These calculated values have been blurred a little, so none is exact

| formula | symmetry | system | theory | remark | result |
|---|---|---|---|---|---|
| monoclinic HfO2 | P21/c | first-neighbour pair formed by the Sr_Hf substitutional defect and Zr occupying one Hf site | approximate HSE06 | - | binding energy when E_F lies at mid-gap -0.25 eV |
| wurtzite ZnO | - | Si occupying one Zn site next to Na on the Zn sublattice | approximate HSE06 | a level of Na_Zn may be missing | binding energy (positive if they attract) (between neutral defects) 3.46 eV |
| zinc-blende ZnS | F-43m | aluminum at a zinc site paired with the sulfur vacancy | approximate HSE06 | - | defect-pair binding energy for Al_Zn(+1) + v_S(0) → Al_Zn–v_S(+1) -0.62 eV |
| wurtzite GaN | - | H interstitial next to the Ga vacancy | approximate HSE06 | - | stabilization energy of the pair in v_Ga(-3) + H_i(+1) → v_Ga–H_i(-2) 4.28 eV |
| β-Ga2O3 | - | C_O substitutional defect next to Al substituting for Ga | approximate HSE06 | - | charge-conserving binding energy for Al_Ga(0) + C_O(-2) → Al_Ga–C_O(-2) -0.94 eV |
| tetragonal SrTiO3 | - | Al-on-Ti substitution and the La-on-Sr substitution side by side | approximate HSE06 | sensitive to the host's soft mode; the perfect host can distort, which the reference lacks | defect-pair binding energy for Al_Ti(+1) + La_Sr(+1) → Al_Ti–La_Sr(+2) -0.29 eV |
| zinc-blende GaAs | - | complex of substitutional Be on the Ga sublattice and Ga at an As site | approximate HSE06 | - | reaction energy gain for Be_Ga(-1) + Ga_As(0) → Be_Ga–Ga_As(-1) 0.46 eV |
| 4H-SiC | P63mc | first-neighbour pair formed by the P-on-C substitution and the C interstitial | approximate HSE06 | P_C–C_i(0) is lower with its parts further apart | neutral binding energy 0.98 eV |